Values estimated by a neural network for real and hypothetical materials

Bi₂Zr₆Sb (space group P6̄2m, hexagonal)
functional: ML-PBEsol + spin-orbit coupling
room-temperature resistivity: 100 μΩ cm

CdTe(110) with a Mo₃Si(110) overlayer
functional: ML-r²SCAN+rVV10
remark: this method failed a lab check
interfacial work of separation: 2.23 J m⁻²